Surrogate-model predictions

{"compound": "monoclinic HfO2", "space_group": "P21/c", "system": "sodium at a hafnium site beside magnesium replacing a hafnium atom", "method": "ML-estimated HSE06", "remark": "shallow levels aren't counted", "-3/-5 ionization level above the VBM [eV]": 2.46}
{"compound": "β-Si3N4", "space_group": "P63/m", "system": "Zr_Si substitution paired with a C_i interstitial", "method": "surrogate HSE06", "binding energy of the complex formed via Zr_Si(-1) + C_i(-2) → Zr_Si–C_i(-3) [eV]": 0.22}
{"compound": "α-Al2O3", "system": "nearest-neighbor pair of interstitial manganese and substitutional fluorine on the oxygen sublattice", "method": "ML-predicted HSE06", "charge-conserving binding energy for F_O(+1) + Mn_i(+4) → F_O–Mn_i(+5) [eV]": -1.37}
{"compound": "Hf0.5Zr0.5O2 in hafnia's polar orthorhombic form, with Hf and Zr in alternate (001) planes", "system": "Ta_Hf substitution beside B at a Hf site", "method": "estimated HSE06", "reaction energy gain for B_Hf(+1) + Ta_Hf(+1) → B_Hf–Ta_Hf(+2) [eV]": 0.22}
{"compound": "4H-SiC", "space_group": "P63mc", "system": "nearest-neighbor pair of phosphorus in place of one silicon atom and a Nb_Si substitution", "method": "estimated HSE06", "binding energy with the Fermi level at mid-gap [eV]": -0.11}
{"compound": "litharge-type SnO", "system": "Be on Sn's site next to Zn on Sn's site", "method": "estimated HSE06", "remark": "shallow levels aren't counted", "distance of the 0/-1 level below the conduction band [eV]": 0.22}
{"compound": "zinc-blende GaSb", "system": "1NN complex of Ge at a site normally held by Ga with one Te atom in place of a host Sb atom", "method": "ML-estimated HSE06", "neutral binding energy [eV]": 0.09}
{"compound": "zinc-blende ZnS", "space_group": "F-43m", "system": "substitutional Al on the Zn site paired with O on the S sublattice at nearest-neighbour distance", "method": "surrogate HSE06", "binding energy at E_F = the valence band's top [eV]": 0.16}
{"compound": "wurtzite AlN", "space_group": "P63mc", "system": "nearest-neighbour configuration of Al at an interstitial site and the Sc-on-Al substitution", "method": "ML-HSE06", "neutral complex dissociation energy [eV]": 0.86}
{"compound": "wurtzite GaN", "system": "single C interstitial paired with P substituting for N at nearest-neighbour distance", "method": "ML-predicted HSE06", "remark": "shallow levels aren't counted", "ε(+1/0) − E_V [eV]": 1.95}
{"compound": "monoclinic ZrO2", "system": "Ba on Zr's site next to Ta on Zr's site", "method": "estimated HSE06", "charge-conserving binding energy for Ba_Zr(-2) + Ta_Zr(0) → Ba_Zr–Ta_Zr(-2) [eV]": 0.17}
{"compound": "B4 ZnO", "system": "complex of an extra Zn atom between lattice sites and one C atom in place of a host O atom at nearest-neighbour separation", "method": "ML-predicted HSE06", "energy released by the reaction C_O(0) + Zn_i(+2) → C_O–Zn_i(+2) [eV]": 0.71}